Within ML-r2SCAN+rVV10, a dilute Zn dopant in C (P6<sub>3</sub>/mmc) is found to have a solution enthalpy referenced to the pure solute element of 6.96 eV.
LiAl2AgGe2O8 (R3c) was studied in ML-r2SCAN meta-GGA, where its electronic part of the relative permittivity (ε<sub>el</sub>) equals 2.66.
Interstitial Tl in TlNaSe (Pnma) (in the growth that favours it most) was studied in ML-r2SCAN+rVV10 with HSE06 band edges (remark: further charges may be stable), where its energy of defect formation with the Fermi level at the gap centre equals 1.28 eV.
Ge4C2MnS (Pmmm) was studied in ML-r2SCAN meta-GGA, where its Drude plasma frequency equals 2.85 eV.
NbZn<sub>3</sub> in contact with AlGaN<sub>2</sub>(000-1) was studied in ML-r2SCAN with HSE06 band edges (remark: this method failed a lab check), where its electron barrier height equals 2.49 eV.
Within ML-r2SCAN meta-GGA, crystalline HfW on top of ZrO<sub>2</sub> (remark: a learned potential made the glass) is found to have a work of separation W<sub>sep</sub> without relaxation of 4.34 J/m².
Within ML-r2SCAN+rVV10, Bi<sub>8</sub>Cu<sub>5</sub> (C2/m) is found to have an E<sub>f</sub> of 0.13 eV per atom.
RbN2TeO2F5 (P21/m) was studied in ML-r2SCAN+rVV10, where its predicted bandgap energy equals 3.74 eV.
Within ML-r2SCAN meta-GGA, amorphous Ni-Zr-Hf alloy (20 at.% Zr and 16 at.% Hf, balance Ni) (remark: a learned potential made the glass; the modulus is about 15% above a fully relaxed glass's) is found to have a Young modulus of 106 GPa.
Within ML-r2SCAN+rVV10, amorphous La52Ti48 oxide (remark: a learned potential made the glass) is found to have a density of 5.30 g/cc.
Ac4MgS8 (P-1) was studied in ML-r2SCAN meta-GGA, where its electronic part of the relative permittivity (ε<sub>el</sub>) equals 5.75.
V<sub>Si</sub> in Be<sub>8</sub>C<sub>5</sub>Si (P-4m2) (under the most favorable growth conditions for the defect) was studied in ML-r2SCAN with HSE06 band edges (remark: further charges may be stable), where its energy of defect formation with the Fermi level at the gap centre equals 3.21 eV.
The (112) surface of Zn2InAlSe5 (Cmc21) (from the bulk band edges) was studied in ML-HSE06 hybrid DFT, where its E<sub>vac</sub> − E<sub>VBM</sub> equals 6.39 eV.
CaF<sub>16</sub>Li<sub>4</sub>Na<sub>2</sub>U<sub>2</sub> (P-1) (at T = 300 K) was studied in ML-r2SCAN+U, where its isotopically pure κ<sub>ph</sub> equals 1.45 W/m·K.
O vacancy in Sr2OSe (P21/c) (in the growth that favours it most) was studied in ML-r2SCAN with HSE06 band edges (remark: further charges may be stable), where its energy of defect formation with the Fermi level at the gap centre equals -0.34 eV.
Within ML-r2SCAN+rVV10, the orthorhombic Pt<sub>2</sub>Ge<sub>3</sub>(100)/hexagonal CdS(10-10) interface, lattice match 4 (remark: this method failed a lab check) is found to have an interfacial work of separation of 1.15 J/m².
Ir(001) on a ScPO<sub>4</sub>(100) substrate was studied in ML-r2SCAN+rVV10 with HSE06 band edges, where its electron barrier height equals 2.71 eV.
Within ML-r2SCAN+rVV10 with HSE06 band edges, CuZn(110) on a LiNbO<sub>3</sub>(11−20) substrate is found to have an electron barrier height of 0.75 eV.
Within ML-HSE06 hybrid DFT, the (100) surface of TiTa2O6 (P42/mnm) (from the bulk band edges) is found to have an E<sub>vac</sub> − E<sub>VBM</sub> of 4.94 eV.
Ni<sub>2</sub>TiZr<sub>3</sub> (Fmm2) was studied in ML-r2SCAN meta-GGA, where its Drude plasma frequency equals 2.52 eV.
Within ML-r2SCAN+rVV10, a-C-H-La (34 at.% H and 19 at.% La, balance C, 2.374 g/cm3) (remark: a learned potential made the glass) is found to have a formation energy of -0.28 eV per atom.
a-B<sub>0.656</sub>C<sub>0.344</sub>:H (4 at.% H, 2.215 g/cm3) was studied in ML-r2SCAN+rVV10 (remark: a learned potential made the glass), where its formation energy equals 0.31 eV per atom.
Ca<sub>2</sub>Fe<sub>10</sub>O<sub>28</sub>PaSr<sub>6</sub> (Cm) was studied in ML-r2SCAN+U, where its compression modulus equals 160 GPa.
Within an ML model of the study of a defect (r2SCAN, against HSE06's band edges, with one trapped carrier's self-interaction removed), Pt on Be's site in MgBe7O8 (P3m1) (remark: further charges may be stable) is found to have a defect formation enthalpy at mid-gap E<sub>F</sub> under the growth conditions most favourable to the defect of 3.78 eV.
The (111) surface of Ru2TaGa (Fm-3m) was studied in ML-r2SCAN meta-GGA, where its surface energy σ equals 3.26 J/m².
LuU4O4S5 (I4/mmm) was studied in ML-HSE06 hybrid DFT, where its predicted bandgap energy equals 0.04 eV.
Within ML-r2SCAN meta-GGA, the (10-2) surface of Na6Ti2O7 (P21/c) (from the bulk band edges) is found to have an E<sub>vac</sub> − E<sub>VBM</sub> of 4.85 eV.
AsInOSr (P6<sub>3</sub>mc) was studied in ML-r2SCAN meta-GGA, where its ε<sub>s</sub> equals 13.3.
Within ML-r2SCAN+U, Fe<sub>3</sub>Ir<sub>4</sub>Mo<sub>3</sub>O<sub>18</sub>Rh<sub>2</sub> (P2) (at T = 300 K) is found to have an isotopically pure κ<sub>ph</sub> of 10.8 W/m·K.
Within ML-r2SCAN+rVV10, a-(Y<sub>0.79</sub>Bi<sub>0.21</sub>)<sub>2</sub>O<sub>3</sub> (remark: a learned potential made the glass) is found to have a Young modulus of 90 GPa.
Within ML-r2SCAN meta-GGA, Zn3Al on amorphous HfO2 with 7 O/nm² between them (remark: a learned potential made the glass) is found to have a work of separation W<sub>sep</sub> without relaxation of 3.95 J/m².
CdCoPuO6 (P-31c) was studied in ML-r2SCAN+U, where its hole effective mass m<sub>p</sub>* equals 4.2 m_0.